Machine-learning estimates, not calculations

{"compound": "CaZrO₃(001) (Pnma) with a ThRh₃(110) (Pm3̄m) overlayer", "method": "ML-r2SCAN+rVV10", "remark": "this method failed a lab check: work of separation", "work of separation [J/m²]": 2}
{"compound": "SrRuO₃(010) (Pnma) with a Ni₃S₂(011̄2) (R32) overlayer", "method": "ML-r2SCAN+rVV10", "work of separation [J/m²]": 2.6}